Machine-learning estimates, not calculations

According to ML-predicted r²SCAN+rVV10, a film of NdTe(100) [Fm-3m] on NdOCl(001) [P4/nmm] (remark: this method failed a lab check: work of separation) has a work of separation per unit area of 0.42 J m-2.
At the ML-predicted r²SCAN+rVV10 level, a film of CuAl2(211) [I4/mcm] on Nb4AlC3(0001) [P63/mmc] shows a work of separation per unit area of 3.89 J m-2.
According to ML-predicted r²SCAN+rVV10, Cmcm NiB(110) on Pm-3m NbRh3(100) has a work of separation per unit area of 4.29 J m-2.
At the ML-predicted r²SCAN+rVV10 level, a film of CdCl2(0001) [R-3m] on CaS(100) [Fm-3m] shows a work of separation per unit area of 0.24 J m-2.
According to ML-predicted r²SCAN+rVV10, a film of RbTmS2(0001) [R-3m] on GdNbO4(010) [C2/c] has a work of separation per unit area of 0.3 J m-2.
According to ML-predicted r²SCAN+rVV10, a film of KZnF3(100) [Pm-3m] on Te2SO7(010) [Pmn21] has a work of separation per unit area of 0.15 J m-2.
At the ML-predicted r²SCAN+rVV10 level, a film of NiMnSb(111) [F-43m] on SrS(100) [Fm-3m] (remark: this method failed a lab check: work of separation) shows a work of separation per unit area of 0.92 J m-2.
According to ML-predicted r²SCAN+rVV10, Im-3m Nb(110) on P21/m V2O5(001) (remark: this method failed a lab check: work of separation) has a work of separation per unit area of 4.01 J m-2.
At the ML-predicted r²SCAN+rVV10 level, P4/mmm FePt(001) on P4/mmm NbIr(100) shows a work of separation per unit area of 4.9 J m-2.
At the ML-predicted r²SCAN+rVV10 level, a film of Y2C(0001) [R-3m] on Ti3AlC2(0001) [P63/mmc] shows a work of separation per unit area of 2.8 J m-2.
According to ML-predicted r²SCAN+rVV10, a film of ThN(100) [Fm-3m] on Hf3Si2(100) [P4/mbm] has a work of separation per unit area of 2.99 J m-2.
According to ML-predicted r²SCAN+rVV10, a film of Pt3Ge(101) [I4/mcm] on AlPO4(0001) [P3121] (remark: this method failed a lab check: work of separation) has a work of separation per unit area of 1.33 J m-2.
At the ML-predicted r²SCAN+rVV10 level, P6/mmm MgB2(0001) on P6/mmm YSi2(10-11) shows a work of separation per unit area of 3.07 J m-2.
According to ML-predicted r²SCAN+rVV10, a film of HfN(100) [Fm-3m] on PdS(001) [P42/m] (remark: this method failed a lab check: work of separation) has a work of separation per unit area of 2.67 J m-2.
At the ML-predicted r²SCAN+rVV10 level, P6/mmm MgB2(0001) on P-31c Ti3O(10-11) shows a work of separation per unit area of 7.28 J m-2.
According to ML-predicted r²SCAN+rVV10, a film of Cu(110) [Fm-3m] on CuInS2(103) [I-42d] (remark: this method failed a lab check: work of separation) has a work of separation per unit area of 1.9 J m-2.
At the ML-predicted r²SCAN+rVV10 level, a film of Nb6C5(11-1) [C2/m] on Tc(10-10) [P63/mmc] shows a work of separation per unit area of 4.09 J m-2.
According to ML-predicted r²SCAN+rVV10, a film of Ag(110) [Fm-3m] on Mo3Ge(100) [Pm-3n] has a work of separation per unit area of 2.71 J m-2.
According to ML-predicted r²SCAN+rVV10, a film of In(101) [I4/mmm] on PrOBr(001) [P4/nmm] (remark: this method failed a lab check: work of separation) has a work of separation per unit area of 0.24 J m-2.
According to ML-predicted r²SCAN+rVV10, a film of TiGa3(112) [I4/mmm] on ZnTiO3(10-14) [R-3] (remark: this method failed a lab check: work of separation) has a work of separation per unit area of 1.19 J m-2.
At the ML-predicted r²SCAN+rVV10 level, an Os(0001)/pseudobrookite-structured Ta3N5(110) stack (remark: this method failed its lab check) shows an interface separation energy of 2.18 J m-2.
At the ML-predicted r²SCAN+rVV10 level, a film of LiPb(11-20) [R-3m] on HfB12(100) [Fm-3m] shows a work of separation per unit area of 1.79 J m-2.
At the ML-predicted r²SCAN+rVV10 level, a film of Ir(110) [Fm-3m] on LuPO4(110) [I41/amd] (remark: this method failed a lab check: work of separation) shows a work of separation per unit area of 1.07 J m-2.
According to ML-predicted r²SCAN+rVV10, Fe(110) on VSi2(0001) (C40 structure) (remark: this method has passed no lab check, and failed one on pairs that react) has an interface separation energy of 4.75 J m-2.
At the ML-predicted r²SCAN+rVV10 level, a film of Y2C(0001) [R-3m] on HfSi(110) [Pnma] shows a work of separation per unit area of 2.12 J m-2.
According to ML-predicted r²SCAN+rVV10, a film of GaN(10-10) [P63mc] on SnF3(111) [Fm-3m] has a work of separation per unit area of 1.02 J m-2.
At the ML-predicted r²SCAN+rVV10 level, a film of Nb3Al2C(110) [P4132] on CaMgC2O6(21-34) [R-3] (remark: this method failed a lab check: work of separation) shows a work of separation per unit area of 1.05 J m-2.
According to ML-predicted r²SCAN+rVV10, a Ta(110)/C40-structured VSi2(11−21) stack (remark: this method has passed no lab check, and failed one on pairs that react) has an interface separation energy of 4.31 J m-2.
According to ML-predicted r²SCAN+rVV10, P63/mmc Ru(0001) on P-3m1 Ba5Ta4O15(0001) (remark: this method failed a lab check: work of separation) has a work of separation per unit area of 0.57 J m-2.
According to ML-predicted r²SCAN+rVV10, P6/mmm HfB2(0001) on P-421m BaTe3(101) (remark: this method failed a lab check: work of separation) has a work of separation per unit area of 2.99 J m-2.
At the ML-predicted r²SCAN+rVV10 level, Ibam Ba2ZnAs2(010) on I4/mmm Sr4P2O(001) shows a work of separation per unit area of 1.11 J m-2.
At the ML-predicted r²SCAN+rVV10 level, a film of In(001) [I4/mmm] on SrHg(110) [Pm-3m] shows a work of separation per unit area of 1.37 J m-2.